Surrogate-model predictions

a SrTiO₃(100) [Pm3̄m]/ThCl₄(001) [I4₁/amd] junction was studied in ML-estimated r2SCAN+rVV10, where its work per unit area to separate the interface into two free surfaces equals 0.95 J/m2.
a NbGe₂(101̄0) [P6₂22]/Ir₂P(110) [Fm3̄m] junction was studied in ML-estimated r2SCAN+rVV10, where its work per unit area to separate the interface into two free surfaces equals 3.36 J/m2.
an Ir(110) [Fm3̄m]/LiO(0001) [P6₃/mmc] junction was studied in ML-estimated r2SCAN+rVV10 (remark: this method failed a lab check: work of separation), where its work per unit area to separate the interface into two free surfaces equals 1.19 J/m2.
P63/mmc Ta3AlC2(0001) on P42/mnm IrO2(100) was studied in ML-estimated r2SCAN+rVV10, where its work per unit area to separate the interface into two free surfaces equals 5.36 J/m2.
a Ca₃PN(110) [Pm3̄m]/ZnO₂H₂(001) [P2₁2₁2₁] junction was studied in ML-estimated r2SCAN+rVV10, where its work per unit area to separate the interface into two free surfaces equals 0.98 J/m2.
a Ti₂GaN(0001) [P6₃/mmc]/AlN(101̄0) [P6₃mc] junction was studied in ML-estimated r2SCAN+rVV10 (remark: this method failed a lab check: work of separation), where its work per unit area to separate the interface into two free surfaces equals 3.69 J/m2.
a LuPd(100) [Pm3̄m]/HfC(100) [Fm3̄m] junction was studied in ML-estimated r2SCAN+rVV10, where its work per unit area to separate the interface into two free surfaces equals 3.15 J/m2.
a Zr₃O(112̄3) [R3̄c]/LiZn(100) [Fd3̄m] junction was studied in ML-estimated r2SCAN+rVV10, where its work per unit area to separate the interface into two free surfaces equals 2.43 J/m2.